# Predictions of a model fitted to DFT for known or invented materials (not first-principles results)

ML-r2SCAN+rVV10 run on monoclinic Ni5Ge3 (100)/α-V3S (110) interface, coincidence cell 3 (remark: this method failed a lab check) finished: interfacial work of separation = 3.4 J/m2
ML-HSE06 run on Ba2Ti4O9F2 [No. 12], aluminum atom occupying a titanium lattice site (remark: further charges may be stable) finished: acceptor ionization energy (0/1−) = 1.0 eV
ML-r2SCAN run on (100) Fr16Hg7PdF32 surface [No. 123] finished: surface energy σ = 0.2 J/m2
ML-r2SCAN+rVV10 run on Cs8CaMg6In5 [No. 148] finished: formation energy per atom = -0.1 eV/atom
ML-r2SCAN+rVV10 run on Zr3CrCu3W3Se17 [No. 2] finished: estimated bandgap energy = 0.0 eV
ML-PBEsol run on ScWZn [No. 63] finished: ρ(300 K) = 31 μΩ·cm
ML-r2SCAN run on niobium-tin (Nb3Sn) [No. 65], (010) face finished: work function = 4.5 eV
ML-r2SCAN+rVV10 run on (100) Pt8Pb surface [No. 139] finished: work function = 5.0 eV
ML-r2SCAN run on ordered Na0.75Li0.25AlTe2 [No. 81] finished: high-frequency relative permittivity = 5.2
an ML model of the study of adsorption in HSE06+D4 (starting from r2SCAN's structures) run on (110) Rh3AuGe4 surface [No. 6] finished: H adsorption energy (HSE06+D4) = -0.4 eV
ML-r2SCAN run on Ta3Sn/InP (110) metal-semiconductor junction finished: interfacial energy σ = 0.5 J/m2
ML-r2SCAN with hybrid band edges run on 1L WS2 with a Si0.7Nb0.3O2.15 overlayer (remark: a learned potential made the glass; this method failed a lab check) finished: CBO (Si0.7Nb0.3O2.15 relative to WS2) = 0.9 eV
ML-r2SCAN run on K2BaTa2O7 [I4/mmm] finished: direction-averaged phonon thermal conductivity of the isotopically pure crystal at 300 K from the Boltzmann transport equation with r2SCAN = 5 W/mK
ML-r2SCAN+U and HSE06 run on Mg2MnPuO6 [No. 146] finished: ε(0) = 16
ML-r2SCAN run on W2GeAs3 [No. 115] finished: bulk modulus = 168 GPa
ML-HSE06 with spin–orbit coupling run on AlPSb (Sb fraction 0.875)/In0.5625Ga0.4375P0.5Sb0.5 interface, coherently strained to (001)-oriented InAs (remark: this method failed a lab check) finished: CBO (In0.5625Ga0.4375P0.5Sb0.5 relative to AlP0.125Sb0.875) = -0.7 eV
ML-HSE06 run on SrRu3O7 [No. 8] finished: estimated bandgap energy = 1.3 eV
ML-r2SCAN run on (112) MnFe2Zn surface [No. 123] finished: work function = 4.4 eV
an ML model of an optimally tuned hybrid with spin-orbit coupling run on SrCdZr2O6 [Imm2] finished: estimated bandgap energy = 5.1 eV
ML-HSE06 run on magnesium metagermanate (MgGeO3) [No. 15], neutral oxygen-site vacancy, O-rich finished: E_f = 3.7 eV
ML-r2SCAN+rVV10 run on 1L phosphorene/TaSe2 interface finished: Wad (unrelaxed) = 0.3 J/m2
ML-r2SCAN+rVV10, quasi-harmonic to first order run on PaCa [No. 187] finished: αV/3 at 300 K (r2SCAN) = 12 10⁻⁶/K
ML-r2SCAN run on Sc2MgP2 [No. 127] finished: formation energy per atom = -1.2 eV/atom
ML-r2SCAN run on (100) GdAl surface [No. 63] finished: work function = 2.7 eV
ML-r2SCAN+U run on NaNbSb2O6 [Pa-3] finished: electron band mass = 1.6 m_e
ML-r2SCAN run on Si37C35 [No. 156] finished: formation energy per atom = -0.2 eV/atom
ML-r2SCAN+rVV10 run on C12H12Fe2O8S2 [P-1] finished: mh = 23 m_e
ML-HSE06 run on C17H11IN6 [No. 2] finished: estimated bandgap energy = 2.9 eV
ML-r2SCAN+rVV10 run on HfMoS [P-62m], (10-10) surface finished: work function = 3.8 eV
ML-PBEsol run on NiPt5GaAl [P4/mmm] finished: ρ(300 K) = 21 μΩ·cm
ML-r2SCAN+rVV10 run on amorphous Zn₀.₄₂Al₀.₂₆Sn₀.₂₁In₀.₁₁O₁.₄ (remark: a learned potential made the glass) finished: mass density = 5.4 g/cm3
ML-r2SCAN run on (011) FeTa2C3 surface [No. 71] finished: surface energy σ = 2.4 J/m2